Properties predicted by machine learning for possibly hypothetical materials:

Au8SnS6 (space group I222)
functional: ML-DFT-r2SCAN
electronic permittivity by r2SCAN: 7.82

Ca5Ba15Te8Se12 (space group No. 38)
functional: ML-PBE0
electronic permittivity: 5.02

GaZn2Tl3Ti2O12 (space group No. 141)
functional: ML-DFT-HSE06
electronic permittivity: 5.06

Cs2Ni(NO3)4 (space group P-1)
functional: ML-r²SCAN+U and HSE06
electronic permittivity: 2.34

CdRb4I6 (space group No. 167)
functional: ML-DFT-HSE06
electronic permittivity: 3.27

Al2TeSe2 (space group No. 109)
functional: ML-r²SCANh
electronic permittivity: 5.22

CdCu3Tl4F12 (space group No. 204)
functional: ML-DFT-HSE06
electronic permittivity: 3.16

NbAlCaO5 (space group No. 15)
functional: ML-DFT-HSE06
electronic permittivity: 3.71